# Values estimated by a neural network for known or invented materials (not simulated directly)

formula	symmetry	case	theory	remark	result
Pm-3m YbPd(111) on R-3 NaBiO3(0001)	-	-	ML-r²SCAN+rVV10 with HSE06 band edges	this method failed a lab check	electron barrier -0.76 eV
Mn3As	I-4	one manganese and one arsenic atom with their lattice sites swapped, charge: 0	ML-r2SCAN	-	energy to exchange two nearby atoms 1.98 eV
RhC	Pnma	-	ML-PBEsol	-	phonon-limited resistivity at 300 K 32.7 μΩ cm
Zr4HgP3	Cm	-	ML-r²SCAN+rVV10	-	estimated band gap 0.00 eV
CdSe0.875Te0.125/InAs on GaSb(001)	-	-	ML-HSE06 + spin-orbit coupling	this method failed a lab check	hole barrier from the first layer into the second -0.58 eV
CuAu(101) on NaTaO3(001) (orthorhombic perovskite structure)	-	-	ML-r²SCAN+rVV10	this method failed a lab check	work of separation 0.73 J/m²
NaInSe2	I-42d	-	ML-r2SCAN	-	formation energy -0.99 eV/atom
AlGe	Pnnm	Al migration by the interstitial mechanism, path: the easiest	ML-HSE06 on a learned potential's paths	-	migration barrier 0.45 eV
junction between In0.6875Al0.3125As0.3125P0.6875 and In0.125Al0.875As0.625Sb0.375, pseudomorphic on GaSb(001)	-	-	ML-HSE06 + spin-orbit coupling	this method failed a lab check	hole barrier from the first layer into the second -0.24 eV
amorphous Ge23As17S60	-	-	ML-r²SCAN+D3	a learned potential made the glass	formation energy -0.19 eV/atom
In4C4PH12F13	R3m	-	ML-r2SCAN	-	bulk modulus 55 GPa
CaRb2P4O12	I-4	-	ML-r2SCAN	-	mean electron effective mass 0.52 m_e
melt-quenched amorphous Ca22.6Si15.4B4.7O51N6.3	-	-	ML-r²SCAN+rVV10	a learned potential made the glass	density 2.83 g/cm³
melt-quenched amorphous Sc14.3La13.9Ta8.4O63.4	-	-	ML-HSE06	a learned potential made the glass	estimated gap with tail states 5.01 eV
BaTc2O8	P-3m1	-	ML-r2SCAN	-	bulk modulus 19.6 GPa
Sr2ScHfO6	C2/m	-	ML-r2SCAN	-	plasma frequency 1.64 eV
junction between Ga0.5Al0.5Sb and In0.375Al0.4375Ga0.1875As0.4375Sb0.5625, pseudomorphic on GaSb(001)	-	-	ML-HSE06 + spin-orbit coupling	this method failed a lab check	electron barrier from the first layer into the second -0.47 eV
Mn-doped W at 450 K	-	-	ML-r2SCAN	-	free energy of segregation to grain boundaries -0.69 eV
InP/In0.5Al0.5As0.3125P0.6875 on InP(001)	-	-	ML-HSE06 + spin-orbit coupling	this method failed a lab check	electron barrier from the first layer into the second 0.44 eV
melt-quenched amorphous Hf21.1B11.8Y2.9O64.2	-	-	ML-r2SCAN	a learned potential made the glass	static dielectric constant 14.0
barium orthosilicate (Ba2SiO4)	Pnma	substitutional S on the Si site	ML-r²SCAN with HSE06 band edges	further charges may be stable	transition level above valence band (+1/0) 2.55 eV
VZnF6	R-3	-	ML-r²SCAN+rVV10	-	bulk modulus 34.5 GPa
PtSrO3	R-3c	temperature: 300	ML-r2SCAN	-	mean lattice thermal conductivity with one isotope of each element at 300 K by the Boltzmann equation in r2SCAN 4.1 W/(m K)
In2Co(SO4)2(TeO3)2	P-1	-	ML-HSE06	-	electronic permittivity 3.17